Neural-network predictions for materials that may not exist (not calculations):

amorphous Si89Fe11 oxide / ML-r2SCAN+rVV10 (remark: a learned potential made the glass) / mass per unit volume: 2.40 g/cm³
a-Ti$_{0.47}$Lu$_{0.31}$Bi$_{0.22}$O$_{1.73}$ / ML-r2SCAN+rVV10 (remark: a learned potential made the glass) / mass per unit volume: 6.94 g/cm³
amorphous calcium zinc oxynitride (Zn/(Ca+Zn) = 0.34, N/(N+O) = 0.2) / ML-r2SCAN+rVV10 (remark: a learned potential made the glass) / mass per unit volume: 3.66 g/cm³
amorphous silicon aluminum oxynitride (Al/(Si+Al) = 0.17, N/(N+O) = 0.47) / ML-r2SCAN+rVV10 (remark: a learned potential made the glass) / mass per unit volume: 2.79 g/cm³
a-Sr$_{0.64}$Nb$_{0.27}$Si$_{0.09}$O$_{1.5}$ / ML-r2SCAN+rVV10 (remark: a learned potential made the glass) / mass per unit volume: 4.45 g/cm³
amorphous Te$_{66}$As$_{22}$Sr$_8$Se$_4$ / ML-r2SCAN+rVV10 (remark: a learned potential made the glass) / mass per unit volume: 5.42 g/cm³
a-W$_{0.77}$Al$_{0.18}$Sr$_{0.05}$O$_{2.63}$ / ML-r2SCAN+rVV10 (remark: a learned potential made the glass) / mass per unit volume: 5.09 g/cm³
a-Ag$_{0.13}$Si$_{0.04}$Te$_{0.83}$ / ML-r2SCAN+rVV10 (remark: a learned potential made the glass) / mass per unit volume: 6.10 g/cm³